Surrogate-model predictions

Compound, Functional, Remark, Work of separation [J/m²]
body-centered cubic Li(110) on a rhombohedral CaGa2As2(11-20) substrate, surrogate r2SCAN+rVV10, this method failed a lab check: work of separation, 1.62
rhombohedral Ti5Al2C3(0001) on a monoclinic Sc2Si2O7(110) substrate, surrogate r2SCAN+rVV10, this method failed a lab check: work of separation, 1.97
cubic Si(111) on a rhombohedral KLaS2(10-11) substrate, surrogate r2SCAN+rVV10, -, 1.19
Hf(0001) bonded to VC(110), surrogate r2SCAN+rVV10, "this method has passed no lab check, and failed one on pairs that react", 5.9
P4/nmm AgLaOS(001) on Fd-3m Ge(110), surrogate r2SCAN+rVV10, -, 1.23
Fm-3m KBr(100) on C2/c Y2GeO5(10-1), surrogate r2SCAN+rVV10, -, 0.7
orthorhombic CaAg(001) on a rhombohedral CdCN2(11-20) substrate, surrogate r2SCAN+rVV10, this method failed a lab check: work of separation, 1.57
tetragonal Ta5Ge3(101) on a hexagonal ZnO(11-20) substrate, surrogate r2SCAN+rVV10, this method failed a lab check: work of separation, 2.47